Estimates for ideal, clean interfaces

Calculations on CoCr$_{2}$O$_{4}$(111) grown on SrF$_{2}$(110) with ML-r2SCAN+rVV10 yield a work of separation W$_{sep}$ of 1.06 J/m². With ML-r2SCAN+rVV10, we obtain for CuGaTe$_{2}$(110) grown on LiAlSi(110) a work of separation W$_{sep}$ of 1.44 J/m². With ML-r2SCAN+rVV10, we obtain for BiInO$_{3}$(010) grown on InGaAs$_{2}$(112) [zincblende (110)] a work of separation W$_{sep}$ of 1.34 J/m². Calculations on TaNi$_{3}$(010) grown on Pm(0001) with ML-r2SCAN+rVV10 yield a work of separation W$_{sep}$ of 3.84 J/m².